ML-HSE06 + SOC gives the Zn₀.₁₈₇₅Cd₀.₈₁₂₅Se/In₀.₈₁₂₅Al₀.₁₈₇₅As₀.₉₃₇₅P₀.₀₆₂₅ interface on GaAs(001) (remark: this method failed a lab check) a conduction band offset (In₀.₈₁₂₅Al₀.₁₈₇₅As₀.₉₃₇₅P₀.₀₆₂₅ relative to Zn₀.₁₈₇₅Cd₀.₈₁₂₅Se) of 0.2 eV.

ML-DFT-r2SCAN gives La2MgO4 (Pnma) a formation energy per atom of -3.4 eV atom⁻¹.